Estimates, from a fitted model

Columns: ML-estimated lattice constant a [Å]; ML-estimated modulus of compression [gigapascals]; ML-estimated Young's modulus [GPa]
Al2RuAu (No. 164) = 5.010 176 192
MgCeCl (No. 189) = 6.149 40.1 54
Er2P2O7 (Fd-3m) = 9.26 134 149
Pt4YP12 (No. 204) = 8.69 168 187
H12TlC3N (No. 160) = 10.66 10.0 12.7
CoGa2Nb2 (No. 127) = 7.50 167 240
In0.9Si0.1 (No. 194) = 8.85 43.9 20.5
Er3Sn13Rh4 (Pm-3n) = 9.08 93 109
GeRh2Ti (No. 225) = 5.923 206 195
TiZn0.85Ga2.15 (Pm-3m) = 3.819 104 176
Fe2MnSi0.67Ga0.33 (No. 225) = 6.003 197 283
RhRbC2 (No. 123) = 4.494 37.5 46.8
Ca3.61Ho0.39Bi3 (No. 220) = 10.00 41.8 55
Fe2Nb4C (No. 227) = 10.53 230 261
Tl2Si(PS3)2 (P-3) = 9.48 20.8 27.2
Sn2Cu2Ce (No. 139) = 4.388 79 101
Zn0.14Cu0.86CrFeSe4 (No. 227) = 9.91 70 64
Fe4Nb4Ge7 (No. 139) = 6.144 175 244
ZnBr0.68Cl0.32F (P4/nmm) = 4.489 32.2 42.3
Ga12SrNa10 (No. 217) = 10.62 34.9 47.2
RbCo2Al2 (No. 139) = 4.081 34.5 52
Sn3Sc0.34Ti0.66 (No. 221) = 5.214 74 89
Pd5Eu (No. 191) = 5.262 134 138
CrAg6F12 (No. 148) = 8.31 45.4 29.2
Ni2Ti3O8 (No. 186) = 5.402 178 213
Sn4LiP3O12 (No. 161) = 10.22 25.3 43.1
Y2Fe16.83Ni0.17N3.1 (No. 166) = 7.86 147 186
Pr0.99Nd0.01AgGe (No. 189) = 7.04 82 118
ZrCe3P5 (No. 193) = 9.63 90 130
FeSbPd (No. 216) = 5.898 110 88
CoMgLiSi (No. 216) = 6.041 91 152
Ba0.95Sr0.05Co1.87As2 (No. 139) = 3.953 67 105